## Sn/Ge0.9375Sn0.0625 on GaAs(110)
ML-HSE06 + SOC results
remark: this method failed a lab check
conduction-band edge of Ge$_{0.9375}$Sn$_{0.0625}$ above that of Sn: 0.13 eV

## cubic C(100)/InP(110) heterostructure
ML-r2SCAN+rVV10 with HSE06 band edges results
valence-band edge of C above that of InP: 0.09 eV

## WZrO$_{5}$ (Cc)
ML-r2SCAN and r2SCAN+rVV10 results
static ε$_{r}$: 21.6

## In$_{2}$O$_{3}$-SiO$_{2}$-ZnO glass (molar ratio 57.5:22:20.5)
ML-r2SCAN with HSE06's shift results
remark: a learned potential made the glass; this method failed a lab check
estimated Tauc optical gap: 2.38 eV

## P63/mmc MoS2(0001) on F-43m InP(110)
ML-r2SCAN+rVV10 results
remark: this method failed a lab check
separation work: 0.26 J/m2

## non-crystalline W$_{76}$Si$_{24}$
ML-DFT-r2SCAN results
remark: a learned potential made the glass
mass per unit volume: 15.87 g/cc

## GaF$_{3}$ (Pm-3m), (100) surface plane, from the bulk band edges
ML-DFT-HSE06 results
ionization energy: 12.06 eV

## BO$_{0.18}$N$_{0.88}$ glass
ML-r2SCAN with HSE06's shift results
remark: a learned potential made the glass; this method failed a lab check
estimated Tauc optical gap: 4.69 eV

## Rb2Cd(CO3)2 (R-3m), (21-37) surface
ML-r2SCAN+rVV10 results
ionization energy: 4.71 eV

## two-layer LiCN$_{2}$H$_{3}$ slab
ML-r2SCAN+rVV10 results
remark: this method failed a lab check
interfacial work of separation: 0.283 J/m2

## YZn12 on β-Ga2O3(100)
ML-DFT-r2SCAN results
areal energy density of the interface: -0.72 J/m2

## CuInO2 (R-3m), Cu migration by the interstitial mechanism, charge: 1, path: the easiest
ML-r2SCAN on a learned potential's paths results
diffusion energy barrier: 0.12 eV

## ZrPtAgIn (F-43m), (211) surface
ML-DFT-r2SCAN results
electron work function: 4.12 eV

## AuPdCd$_{4}$Hf$_{4}$Dy (P2$_{1}$/c)
ML-DFT-r2SCAN results
formation enthalpy: -0.34 eV atom⁻¹

## film of ScSe on 6H-SiC(000-1)
ML-r2SCAN with HSE06 band edges results
remark: this method failed a lab check
Schottky barrier Φ$_{n}$: 1.99 eV

## ZrCa$_{2}$Br$_{5}$Cl$_{3}$ (Fmmm)
ML-r2SCAN+rVV10 results
effective mass (holes): 1.78 m0